Estimates, from a fitted model

Columns: ML-estimated incompressibility [gigapascals]; ML-estimated formation enthalpy [eV/atom]; ML-estimated volume per atom [Å³]; ML-estimated characteristic Debye temperature [K]
intermetallic Nb<sub>0.6</sub>Ti<sub>0.4</sub> = 138, -0.03, 17.79, 240
Zn0.96Cu0.03Si0.04Pb0.01C0.96O3 = 125, -1.70, 9.61, 520
samarium bismuth iridium oxide (Sm<sub>1.94</sub>Bi<sub>0.06</sub>Ir<sub>2</sub>O<sub>7</sub>) = 199, -2.26, 12.36, 390
zinc iron selenide (ZnFe<sub>2</sub>Se<sub>4</sub>) = 47.6, -0.51, 21.3, 230
praseodymium bismuth platinum oxide (Pr<sub>4</sub>Bi<sub>2</sub>Pt<sub>4</sub>O<sub>17</sub>) = 157, -2.01, 13.52, 360
F<sub>2</sub>I<sub>2</sub>O<sub>6</sub>Zr = 35.3, -1.68, 15.12, 260
Sr2OsFeN6 = 119, -0.37, 13.36, 350
La3BiI3 = 30.3, -1.46, 37.9, 150